Machine-learned estimates follow: all values approximate what the named method would give, and none is a calculation or measurement. Some random noise has been added.

Applied to the La(001)/anti-CdI2-type Nb2C(01-11) stack with an amount of Cr equivalent to 1.62 ML between the layers (remark: not checked against measurements), surrogate r2SCAN gives the interfacial work of separation (both surfaces relaxed, impurity retained by the one that binds it more strongly) as 3.04 J/m².
For a system consisting of one Cl atom in an interstitial position adjacent to C on the Zr sublattice in ZrO2 (remark: all defects neutral), the surrogate HSE06 pair binding energy is 0.9 eV.
Within surrogate HSE06, the neutral-pair binding energy (positive when the pair is more stable than its separate neutral parts) for a single Au interstitial paired with C at an interstitial site at nearest-neighbour distance in zinc-blende AlAs comes to about 1.4 eV.
Here the relaxed film-substrate work of separation for the Ti(0001)/Sr-ended SrHfO3(010) (orthorhombic perovskite structure) stack with O impurities at 4.0e14 cm⁻² between the layers (remark: not checked against measurements) is given by surrogate r2SCAN as about 1.6 J/m2.
Question: For P substituting for Si where amorphous Si0.7Ge0.3O2 meets Si(001) (remark: an idealized interface; a learned potential made the glass), what is the segregation energy (best interface site versus semiconductor bulk, negative values favour pile-up) in surrogate r2SCAN? Answer: -0.5 eV.
Result for Pd(001) deposited over 10.4 atoms of H per square nanometre on CrB-type VB(101) (remark: this method has passed no lab check, and failed one on pairs that react), surrogate r2SCAN+rVV10 level, impurity-modified work of separation: 3.5 J/m².
